Estimated by a model fitted to DFT

formula  space group  system  theory  result
monoclinic hafnium(IV) oxide  -  substitutional P impurity at the O site next to a substitutional Nb impurity at the Hf site (P(O)–Nb(Hf))  ML-estimated HSE06 hybrid DFT  binding energy Eb (positive means attraction) for Nb(Hf)^+ + P(O)^3+ → (Nb(Hf)–P(O))^4+ -0.15 eV
diamond-cubic Ge  Fd-3m  B on Ge's site next to Zn on Ge's site  surrogate HSE06 hybrid DFT  binding energy Eb (positive means attraction) for Fermi energy at mid-gap -0.6 eV
α-quartz silicon(IV) oxide  -  N interstitial next to a substitutional Sc impurity at the Si site (N(i)–Sc(Si))  ML-HSE06 hybrid DFT  binding energy Eb (positive means attraction) for Fermi energy at the conduction band edge -0.75 eV
monoclinic zirconium(IV) oxide  -  substitutional W impurity at the Zr site next to a substitutional C impurity at the Zr site (W(Zr)–C(Zr))  ML-predicted HSE06 hybrid DFT  binding energy Eb (positive means attraction) for C(Zr)^2- + W(Zr)^0 → (C(Zr)–W(Zr))^2- 0.64 eV
wurtzite aluminium nitride  P6_3mc, #186  Li interstitial next to a substitutional Cd impurity at the Al site (Li(i)–Cd(Al))  ML-predicted HSE06 hybrid DFT  binding energy Eb (positive means attraction) for neutral defects 5.51 eV
diamond cubic elemental silicon  -  Si self-interstitial next to C at a substitutional site (Si(i)–C(Si))  surrogate HSE06 hybrid DFT  binding energy Eb (positive means attraction) for neutral defects 1.39 eV
red copper oxide  Pn-3m, #224  substitutional Zr impurity at the Cu site next to a substitutional I impurity at the O site (Zr(Cu)–I(O))  surrogate HSE06 hybrid DFT  binding energy Eb (positive means attraction) for neutral defects 1.42 eV
rutile tin(IV) oxide  P4_2/mnm, #136  Cl interstitial next to a Sn vacancy defect (Cl(i)–Vac(Sn))  ML-HSE06 hybrid DFT  binding energy Eb (positive means attraction) for Vac(Sn)^0 + Cl(i)^2+ → (Vac(Sn)–Cl(i))^2+ 2.51 eV
4H-SiC  P63mc  Pt on Si's site next to interstitial Be  estimated HSE06 hybrid DFT  binding energy Eb (positive means attraction) for Pt(Si)^2- + Be(i)^0 → (Pt(Si)–Be(i))^2- 2.09 eV
InGaZnO4  P2/m  B on Zn's site next to W on In's site, an ordered alloy  ML-HSE06 hybrid DFT  binding energy Eb (positive means attraction) for B(Zn)^+ + W(In)^3+ → (B(Zn)–W(In))^4+ -0.45 eV
wurtzite gallium mononitride  -  substitutional W impurity at the Ga site next to a substitutional La impurity at the Ga site (W(Ga)–La(Ga))  ML-predicted HSE06 hybrid DFT  binding energy Eb (positive means attraction) for La(Ga)^0 + W(Ga)^0 → (La(Ga)–W(Ga))^0 0.3 eV
magnesium monoxide  Fm-3m, #225  O vacancy defect next to a substitutional Ca impurity at the Mg site (Vac(O)–Ca(Mg))  ML-HSE06 hybrid DFT  binding energy Eb (positive means attraction) for neutral defects 0.1 eV
ordered Hf0.5Zr0.5O2  Pc, #7  O self-interstitial next to a substitutional As impurity at the O site (O(i)–As(O)), long-range-ordered alloy  surrogate HSE06 hybrid DFT  binding energy Eb (positive means attraction) for Fermi level at the host's own trapped hole's level 0.39 eV
2H-moly disulfide  -  substitutional Ge impurity at the Mo site next to a substitutional Be impurity at the Mo site (Ge(Mo)–Be(Mo))  ML-HSE06 hybrid DFT  binding energy Eb (positive means attraction) for Be(Mo)^0 + Ge(Mo)^0 → (Be(Mo)–Ge(Mo))^0 0.51 eV
bixbyite diindium trioxide  Ia-3, #206  K interstitial next to a substitutional Y impurity at the In site (K(i)–Y(In))  ML-HSE06 hybrid DFT  binding energy Eb (positive means attraction) for Y(In)^0 + K(i)^+ → (Y(In)–K(i))^+ 0.06 eV
alpha-aluminum(III) oxide  -  Cl interstitial next to a substitutional Ta impurity at the Al site (Cl(i)–Ta(Al))  ML-predicted HSE06 hybrid DFT  binding energy Eb (positive means attraction) for Ta(Al)^0 + Cl(i)^- → (Ta(Al)–Cl(i))^- 1.24 eV
zinc blende gallium(III) antimonide  -  substitutional Lu impurity at the Ga site next to a substitutional Li impurity at the Ga site (Lu(Ga)–Li(Ga))  ML-estimated HSE06 hybrid DFT  binding energy Eb (positive means attraction) for Li(Ga)^2- + Lu(Ga)^0 + h⁺ → (Li(Ga)–Lu(Ga))^- 0.18 eV